These calculated values have been blurred a little, so none is exact

compound & space group & system & theory & remark & result \\
\hline
C-type O$_{3}$Sc$_{2}$ & - & (F$_\text{O}$ + Zr$_\text{Sc}$) complex & approximate HSE06 hybrid DFT & - & pairing energy (Fermi level at the host's own trapped hole's level, isolated defects minus complex) -0.59 eV \\
4H-CSi & - & (v$_\text{C}$ + v$_\text{Si}$) complex & approximate HSE06 hybrid DFT & v_Si can rearrange into a lower defect & pairing energy (v$_\text{C}$[0] + v$_\text{Si}$[-3] ⇌ (v$_\text{C}$-v$_\text{Si}$)[-3], isolated defects minus complex) 3.55 eV \\
HfO2 & Pca21 & Al on Hf's site next to N on O's site & approximate HSE06 hybrid DFT & - & charge-state transition level (-1/+1) referenced to the VBM 2.39 eV \\
bixbyite In2O3 & Ia-3 & Zn on In's site next to Zn on In's site & approximate HSE06 hybrid DFT & the host may rearrange around Zn_In–Zn_In(+2); the host may rearrange around Zn_In–Zn_In(+1) & charge-state transition level (+1/+2) referenced to the VBM 0.36 eV \\
HfO$_{4}$Zr & #7 & (C$_\text{O}$ + H$_\text{i}$) complex, ordered alloy & approximate HSE06 hybrid DFT & - & charge-state transition level (+1/+3) referenced to the VBM 2.9 eV \\
cuprite Cu$_{2}$O & - & (Cl$_\text{O}$ + Zn$_\text{Cu}$) complex & approximate HSE06 hybrid DFT & - & pairing energy (Cl$_\text{O}$[+1] + Zn$_\text{Cu}$[0] ⇌ (Cl$_\text{O}$-Zn$_\text{Cu}$)[+1], isolated defects minus complex) 0.59 eV \\
AlN & - & (Mg$_\text{Al}$ + S$_\text{N}$) complex & approximate HSE06 hybrid DFT & - & pairing energy (Fermi energy at mid-gap, isolated defects minus complex) 0.96 eV \\
argutite (GeO$_{2}$) & - & (N$_\text{O}$ + N$_\text{O}$) complex & approximate HSE06 hybrid DFT & - & charge-state transition level (-2/-1) referenced to the VBM 2.76 eV \\
β-Ga$_{2}$O$_{3}$ & - & (F$_\text{O}$ + Si$_\text{Ga}$) complex & approximate HSE06 hybrid DFT & - & pairing energy (F$_\text{O}$[+1] + Si$_\text{Ga}$[+1] ⇌ (F$_\text{O}$-Si$_\text{Ga}$)[+2], isolated defects minus complex) -0.48 eV \\
TeZn & - & interstitial C (C$_\text{i}$) diffusion, q=0 & approximate HSE06 hybrid DFT & - & energy barrier for three-dimensional migration 0.79 eV \\
FOY & #166 & Y-vacancy-assisted migration of Y-site Si, rhombohedral, q=-2 & approximate HSE06 hybrid DFT & - & migration energy in the (0 0 1) plane 2.09 eV \\
rutile O$_{2}$Sn & #136 & (N$_\text{O}$ + N$_\text{O}$) complex & approximate HSE06 hybrid DFT & N_O(+5) can rearrange into a lower defect; N_O(+5) may not be converged; the host may rearrange around N_O(+5) & pairing energy (Fermi energy at the valence band edge, isolated defects minus complex) -1.22 eV \\
Al2O3 & R-3c & Sn migration by the vacancy mechanism, corundum, on Al's site, paired with a vacancy of Al, charge -2 & approximate r2SCAN meta-GGA & 1 of the search's elastic bands or relaxations gave no result, which could hide a lower path & migration energy in the (0 0 1) plane 2.23 eV \\
zinc-blende AlAs & F-43m & vacancy of Al next to interstitial H & approximate HSE06 hybrid DFT & v_Al–H_i can rearrange into a lower defect & charge-state transition level (-2/-1) referenced to the VBM 0.89 eV \\
low quartz (O$_{2}$Si) & - & (v$_\text{O}$ + H$_\text{i}$) complex & approximate HSE06 hybrid DFT & v_O–H_i(+3) is lower with its parts further apart; v_O–H_i(+3) may not be converged & pairing energy (v$_\text{O}$[+2] + H$_\text{i}$[+1] ⇌ (v$_\text{O}$-H$_\text{i}$)[+3], isolated defects minus complex) -1.49 eV \\
wurtzite ZnO & P63mc & Ga on Zn's site next to Sn on Zn's site & approximate HSE06 hybrid DFT & - & pairing energy (Fermi energy at the valence band edge, isolated defects minus complex) -0.72 eV \\
tungstenite (S$_{2}$W) & #194 & (v$_\text{S}$ + H$_\text{i}$) complex & approximate HSE06 hybrid DFT & - & pairing energy (v$_\text{S}$[0] + H$_\text{i}$[+1] ⇌ (v$_\text{S}$-H$_\text{i}$)[+1], isolated defects minus complex) 1.35 eV \\
zinc-blende GeSi & - & (v$_\text{Ge}$ + H$_\text{i}$) complex, ordered alloy & approximate HSE06 hybrid DFT & v_Ge–H_i(-2) can rearrange into a lower defect; v_Ge(-1) can rearrange into a lower defect & pairing energy (v$_\text{Ge}$[-1] + H$_\text{i}$[-1] ⇌ (v$_\text{Ge}$-H$_\text{i}$)[-2], isolated defects minus complex) 1.88 eV \\
zircon-type HfO$_{4}$Si & - & (Si$_\text{Hf}$ + Y$_\text{Hf}$) complex & approximate HSE06 hybrid DFT & the host may rearrange around Si_Hf–Y_Hf(+1) & charge-state transition level (0/+1) referenced to the VBM 0.03 eV \\
GaN & - & (P$_\text{N}$ + N$_\text{i}$) complex & approximate HSE06 hybrid DFT & - & pairing energy (P$_\text{N}$[0] + N$_\text{i}$[+1] ⇌ (P$_\text{N}$-N$_\text{i}$)[+1], isolated defects minus complex) -0.09 eV \\
monoclinic ZrO2 & P21/c & Ca on Zr's site next to Ca on Zr's site & approximate HSE06 hybrid DFT & the host may rearrange around Ca_Zr–Ca_Zr(0); the host may rearrange around Ca_Zr–Ca_Zr(-1) & charge-state transition level (-1/0) under the CBM 4.34 eV \\
c-BN & - & (Si$_\text{B}$ + v$_\text{N}$) complex & approximate HSE06 hybrid DFT & v_N can rearrange into a lower defect & pairing energy (Si$_\text{B}$[+1] + v$_\text{N}$[+1] ⇌ (Si$_\text{B}$-v$_\text{N}$)[+2], isolated defects minus complex) 0.51 eV \\
N$_{4}$Si$_{3}$ & #176 & interstitial La (La$_\text{i}$) diffusion, β-phase, q=+3 & approximate HSE06 hybrid DFT & - & E$_{mig}$ along [0 0 1] 0.4 eV \\
GaP & - & (N$_\text{P}$ + v$_\text{P}$) complex & approximate HSE06 hybrid DFT & N_P–v_P can rearrange into a lower defect; v_P can rearrange into a lower defect & pairing energy (Fermi energy at the valence band edge, isolated defects minus complex) 0.26 eV \\